Surrogate-model predictions

compound; symmetry; system; functional; remark; result
wurtzite GaN; P63mc; complex of Cd in place of one Ga atom and a Sr atom occupying a Ga site; ML-estimated HSE06; shallow levels aren't counted; transition level above valence band (0/-1) 0.62 eV
monoclinic ZrO2; P21/c; As_O-F_i pair; surrogate HSE06; -; neutral-state association energy 2.71 eV
alpha-Al2O3; R-3c; single Cr interstitial immediately neighbouring a single Cu interstitial; surrogate HSE06; shallow levels aren't counted; transition level for -1/-2 relative to the VBM 7.98 eV
zinc-blende InP; -; complex of a vacant P site and the Ni_i defect at nearest-neighbour separation; surrogate HSE06; -; binding energy (positive if they attract) (v_P(-1) + Ni_i(0) → v_P–Ni_i(-1)) 0.93 eV
quartz (SiO2); P3221; Nb on Si's site next to P on Si's site; surrogate HSE06; -; charge-conserving binding energy for Nb_Si(-1) + P_Si(-1) → Nb_Si–P_Si(-2) 0.56 eV
wurtzite ZnO; -; N substituting for O with substitutional Mo on the Zn site as its nearest neighbour; estimated HSE06; shallow levels aren't counted; charge transition level (+2/+1) below the conduction band minimum 1.23 eV
Si2N2O; Cmc21; B on Si's site next to Cl on O's site; ML-estimated HSE06; -; fixed-charge binding energy (q = +1) 1.29 eV
bixbyite In2O3; -; Cr_i defect and Ge on the In sublattice side by side; surrogate HSE06; shallow levels aren't counted; +2/+1 transition level relative to the CBM (downward) 0.49 eV
3C-GaP; -; nearest-neighbor pair of a Mn atom at an interstitial site and interstitial Mn; ML-predicted HSE06; -; binding energy, neutral complex from neutral partners 0.77 eV
monoclinic HfO2; -; extra, interstitial C atom next to a Li interstitial; ML-estimated HSE06; -; binding energy for all-neutral constituents 2.52 eV
wurtzite BeO; -; Hf_int in the +4 charge state; estimated HSE06; -; migration barrier 2.7 eV
2H-MoS2; -; Ag_Mo-N_i complex; ML-estimated HSE06; shallow levels aren't counted; 0/-1 ionization level above the VBM 0.53 eV
rock-salt MgO; -; 1NN complex of the Zr_Mg substitutional defect with an empty Mg lattice site; ML-estimated HSE06; shallow levels aren't counted; 0/-1 level, VBM-referenced 5.58 eV
2H-WSe2; P63/mmc; substitutional Sn on the W site paired with C at an interstitial site at nearest-neighbour distance; estimated HSE06; -; binding energy of the pair in charge state +1 1.32 eV
bulk hexagonal BN; -; single Lu atom replacing B with Nb substituting for B as its nearest neighbour; ML-HSE06; shallow levels aren't counted; ε(-1/-2) referenced to the valence band edge 5.24 eV
Y2O3; -; Sr substituting Y and migrating via a Y vacancy [-4], bixbyite; surrogate r2SCAN; -; migration energy 2.59 eV